# Properties predicted by machine learning for possibly hypothetical materials (not first-principles results)

With ML-r2SCAN+rVV10, we obtain for rhombohedral Ni₃Se₂(101̄1)/tetragonal CuInSe₂(101) (remark: this method failed a lab check) a W_sep of 0.63 J m-2.

With ML-r2SCAN+rVV10, we obtain for Pm-3m FeNi3(110) on P21/c La2SiO5(10-1) (remark: this method failed a lab check) a W_sep of 1.53 J m-2.

Calculations on orthorhombic FeP₂(010)/cubic Mg₂Sn(111) with ML-r2SCAN+rVV10 (remark: this method failed a lab check) yield a W_sep of 1.09 J m-2.

With ML-r2SCAN+rVV10, we obtain for bcc Li(111)/cubic BaF₂(110) (remark: this method failed a lab check) a W_sep of 0.63 J m-2.

Calculations on orthorhombic PtGe(011)/trigonal Ni₂In₃(101̄0) with ML-r2SCAN+rVV10 (remark: this method failed a lab check) yield a W_sep of 2.23 J m-2.

Calculations on Cmcm ZrSi2(021) on Fm-3m TbAs(100) with ML-r2SCAN+rVV10 (remark: this method failed a lab check) yield a W_sep of 1.19 J m-2.

With ML-r2SCAN+rVV10, we obtain for TiO₂(101) [P4₂/mnm]/cubic CoSi(100) (remark: this method failed a lab check) a W_sep of 1.55 J m-2.

Calculations on cubic C(111)/tetragonal KAlF₄(001) with ML-r2SCAN+rVV10 (remark: this method failed a lab check) yield a W_sep of 0.18 J m-2.